Every entry in this file is a machine-learned estimate of what the listed functional would return, not a calculated or measured result. Some random noise has been added.

For the defect-pair binding energy (all species neutral, positive for attraction) for a pair of adjacent defects in monolayer WS2 comprising Re on the W sublattice and one N atom adsorbed on the sheet, the ML-predicted HSE06 value is about 0.0 eV.
Modelling substitutional Ga on the Zn site with a single Zn interstitial as its nearest neighbour in zinc-blende ZnTe with ML-predicted HSE06, one finds that the neutral-state binding energy is 0.27 eV.
Using ML-predicted HSE06, we find that the pair dissociation energy (energy needed to split the neutral pair into isolated neutral defects) for the nearest-neighbour configuration of Ba at a site normally held by C and C at an interstitial site in diamond is 2.94 eV.
Note that the ML-predicted HSE06 neutral-state binding energy for Hf on the Zn sublattice directly beside an interstitial Al atom in ZnTe (F-43m) is about 1.4 eV.
For a defect pair in monolayer MoTe2 with a vacancy on the Mo sublattice next to the Sn-on-Te substitution, we find the ML-predicted HSE06 neutral-state binding energy to be about 1.07 eV.
The entry for substitutional P on the Hf site paired with an interstitial Zn atom at nearest-neighbour distance in hafnon, HfSiO4 (remark: all defects neutral) records the ML-predicted HSE06 defect-defect binding energy as 4.3 eV.
Within ML-predicted HSE06, the neutral binding energy (referenced to the two isolated neutral defects, positive if pairing is favoured) for the C-on-N substitution and Sc at a site normally held by Si side by side in Si3N4 (P63/m) comes to about 0.27 eV.
ML-predicted HSE06 | a pair of adjacent defects in wurtzite BeO comprising Ti at an interstitial site and a single Si atom replacing O | neutral-pair binding energy | 5.5 eV
